Q: What does ML-r²SCAN+rVV10 give for the cubic HfO2(110)/orthorhombic RuSb2(101) interface?
A: The minimum distance across the interface d_min is 2.01 Å.

Task: estimate the ML-r²SCAN+rVV10 result for the orthorhombic BaPbO3(121)/trigonal SiO2(10-10) interface.
Answer: minimum distance across the interface d_min 1.59 Å

Task: estimate the ML-r²SCAN+rVV10 result for the B2 YAg(110)/tetragonal V3B2(100) interface, fit 2.
Answer: minimum distance across the interface d_min 2.43 Å

Q: What does ML-r²SCAN+rVV10 give for the tetragonal Hf3Si2(100)/rhombohedral KErS2(10-14) interface?
A: The minimum distance across the interface d_min is 2.52 Å.

Q: What does ML-r²SCAN+rVV10 give for the orthorhombic CaNb2O4(010)/orthorhombic CoAsS(010) interface?
A: The minimum distance across the interface d_min is 2.80 Å.

Q: What does ML-r²SCAN+rVV10 give for the rhombohedral ZnPdF6(01-12)/hexagonal MoTe2(0001) interface?
A: The minimum distance across the interface d_min is 2.93 Å.

Q: What does ML-r²SCAN+rVV10 give for Pm-3m Pd3Sn(100) on I-42d ZnSnAs2(100)?
A: The minimum distance across the interface d_min is 2.39 Å.

Task: estimate the ML-r²SCAN+rVV10 result for the tetragonal KAgO(110)/B2 HoRh(100) interface, fit 4.
Answer: minimum distance across the interface d_min 2.13 Å